Estimated by a model fitted to DFT

formula, theory, remark, result
Sr(111) on HfN(110) (rock salt structure), ML-predicted r²SCAN+rVV10, "this method has passed no lab check, and failed one on pairs that react", work of separation (WoS) 2.1 J/m^2
cubic ScPd3 (111) on rhombohedral ZnPdF6 (01-12), ML-predicted r²SCAN+rVV10, this method failed a lab check: work of separation, work of interfacial separation 3.9 J/m^2
hexagonal Zr (0001) on cubic KMgF3 (100), ML-predicted r²SCAN+rVV10, this method failed a lab check: work of separation, work of interfacial separation 0.8 J/m^2
cubic Ti3InN (100) on orthorhombic AuSn4 (110), ML-predicted r²SCAN+rVV10, -, work of interfacial separation 2.3 J/m^2